ML-DFT (r2SCAN) predicts that a stack with Mo oxide between amorphous SiO2 and amorphous HfO2 at a coverage of 10.9×10¹⁴ cations/cm² (remark: a learned potential made the glass; this method failed a lab check; the HfO2 is largely crystalline) has a Vt shift of -0.245 V.